Estimates for ideal, clean interfaces

With estimated r2SCAN+rVV10, we obtain for Pm-3m YZn(100) on Cmcm TaB(010) a work of separation per unit area of 4.01 J m-2.
Calculations on the YRh2 (111) [Fd-3m]/LuS (100) [Fm-3m] interface with estimated r2SCAN+rVV10 yield a work of separation per unit area of 2.04 J m-2.
Calculations on Pnma LaYO3(001) on P-4m2 AlInAs2(100) [zincblende (110)] with estimated r2SCAN+rVV10 yield a work of separation per unit area of 1.85 J m-2.
With estimated r2SCAN+rVV10, we obtain for the Pd4Se (100) [P-421c]/LaInO3 (100) [Pnma] interface (remark: this method failed a lab check: work of separation) a work of separation per unit area of 1.57 J m-2.
With estimated r2SCAN+rVV10, we obtain for the SnO2 (110) [P42/mnm]/InSb (110) [F-43m] interface a work of separation per unit area of 1.08 J m-2.
Calculations on the Pb2OClF (111) [Cmme]/BaS3 (100) [P-421m] interface with estimated r2SCAN+rVV10 yield a work of separation per unit area of 0.62 J m-2.
Calculations on the Ga (100) [Cmce]/TlBiTe2 (0001) [R-3m] interface with estimated r2SCAN+rVV10 (remark: this method failed a lab check: work of separation) yield a work of separation per unit area of 0.51 J m-2.
With estimated r2SCAN+rVV10, we obtain for the Pt2Si (100) [I4/mmm]/BaMg2As2 (0001) [P-3m1] interface (remark: this method failed a lab check: work of separation) a work of separation per unit area of 1.66 J m-2.